Estimates, from a fitted model

# ML-estimated tensile modulus [GPa]; ML-estimated highest zone-centre phonon frequency [cm^-1]
EuFe2As0.6N1.4 is 150 580
MgH8S4Cl2 is 16 2800
calcium iron cobalt arsenide CaFe1.33Co0.67As2 is 80 280
Na7NiC4 is 39 1100
intermetallic Bi4Co is 45 170
silver ruthenium carbide Ag2RuC is 130 670
Te0.99Ga0.01 is 42 150
lanthanum dysprosium niobium oxide LaDy2NbO7 is 190 840
Mn12InH4C18 is 150 1700
Hf0.98Ta0.02C is 450 490
lithium hafnium fluoride Li5Hf2F13 is 90 590
SmC7S2N3 is 28 2300
vanadium molybdenum selenide VMoSe is 140 320
Ta0.22Ti0.54V0.24B0.05C0.95 is 480 790
TiCO4 is 90 1600
titanium tungsten carbide Ti0.4W0.6C is 515 720